Q: What does ML-r2SCAN give for Sc4Cl3O (#123)?
A: The colour CIELAB (L*) is 75.8.

Task: estimate the ML-r2SCAN result for Zr4Te8PdRh3 (#164).
Answer: colour CIELAB (L*) 72.2

Q: What does ML-r2SCAN give for Ca10Al6Zn4Pd5Pt15 (#2)?
A: The colour CIELAB (L*) is 79.6.

Task: estimate the ML-r2SCAN result for the Sr-Ag-Sn compound Sr2AgSn (#225).
Answer: colour CIELAB (L*) 76.5

Task: estimate the ML-r2SCAN result for the Hf-Ni-Ir-Ga compound HfNiIrGa (#216).
Answer: colour CIELAB (L*) 70.0

Task: estimate the ML-r2SCAN result for the Fe-Co-Ni compound FeCo6Ni3 (#123).
Answer: colour CIELAB (L*) 82.7

Q: What does ML-r2SCAN give for Zr5Sc3Co12Ru4O6 (R-3m)?
A: The colour CIELAB (L*) is 77.0.

Q: What does ML-r2SCAN give for the Sc-Ir-Ag-Ga compound ScIrAgGa (#216)?
A: The colour CIELAB (L*) is 70.1.

Task: estimate the ML-r2SCAN result for the Ti-Zn-In compound TiZn2In (#123).
Answer: colour CIELAB (L*) 74.9

Task: estimate the ML-r2SCAN result for RhPd5 (P-62m).
Answer: colour CIELAB (L*) 86.7

Task: estimate the ML-r2SCAN result for Mg2Sc6Co3Ir18Pt11 (#187).
Answer: colour CIELAB (L*) 82.3

Task: estimate the ML-r2SCAN result for the Fe-Ir-Sn compound FeIrSn (#216).
Answer: colour CIELAB (L*) 78.6

Task: estimate the ML-r2SCAN result for the tungsten aluminum boride W6Al2B (#225).
Answer: colour CIELAB (L*) 78.5

Q: What does ML-r2SCAN+rVV10 give for Sc2TeS (R-3m)?
A: The colour CIELAB (L*) is 67.3.

Q: What does ML-r2SCAN give for the Pd-Pt-Cu compound Pd7Pt6Cu19 (#225)?
A: The colour CIELAB (L*) is 83.0.

Q: What does ML-r2SCAN give for the strontium copper nickel oxide SrCu8Ni7O16 (#63)?
A: The colour CIELAB (L*) is 60.8.

Q: What does ML-r2SCAN give for the Ca-Cu-Yb-Ta compound Ca2CuYb3Ta4 (#115)?
A: The colour CIELAB (L*) is 78.7.

Q: What does ML-r2SCAN+rVV10 give for Sr9Sn6Sb4As5S6 (P21/c)?
A: The colour CIELAB (L*) is 67.3.

Q: What does ML-r2SCAN give for La2FeSi2Pd2Au8 (#160)?
A: The colour CIELAB (L*) is 78.4.

Task: estimate the ML-r2SCAN result for Ca3Mg3Ti5In2Re4 (I4mm).
Answer: colour CIELAB (L*) 77.1

Task: estimate the ML-r2SCAN result for the Ir-Zn-In compound Ir4Zn5In (#9).
Answer: colour CIELAB (L*) 80.0

Q: What does ML-r2SCAN give for Sr6ScSn6Pt10 (P1)?
A: The colour CIELAB (L*) is 75.1.

Task: estimate the ML-r2SCAN result for the Cd-Zr-Ni compound Cd4ZrNi5 (#189).
Answer: colour CIELAB (L*) 77.8

Q: What does ML-r2SCAN give for the cerium iridium arsenide CeIr5As2 (#71)?
A: The colour CIELAB (L*) is 78.7.

Q: What does ML-r2SCAN give for the Mo-Fe compound Mo2Fe7 (#12)?
A: The colour CIELAB (L*) is 80.4.

Q: What does ML-r2SCAN give for Mg3PtIn3Sn2 (P-62m)?
A: The colour CIELAB (L*) is 86.0.

Task: estimate the ML-r2SCAN result for YZr2TaC4 (P2/m).
Answer: colour CIELAB (L*) 71.2

Q: What does ML-r2SCAN give for the La-Ir-Ag compound La2IrAg (#11)?
A: The colour CIELAB (L*) is 74.5.

Q: What does ML-r2SCAN give for the silver aluminum germanide Ag9Al2Ge (#123)?
A: The colour CIELAB (L*) is 91.0.

Q: What does ML-r2SCAN give for Y3HfZr8Zn3Si2C9 (P-62m)?
A: The colour CIELAB (L*) is 71.6.

Q: What does ML-r2SCAN+U give for CaAs3In4O12 (#204)?
A: The colour CIELAB (L*) is 41.3.

Q: What does ML-r2SCAN give for the La-Ni-Pd compound La2NiPd (#38)?
A: The colour CIELAB (L*) is 78.4.